Learned estimates of DFT results for known or invented materials

Calculations on Ag_Zn in NaZnPO4 (P21/c, no. 14) with ML-hybrid DFT (HSE06) (remark: further charges may be stable) yield a transition level above valence band (0/-1) of 2.12 eV.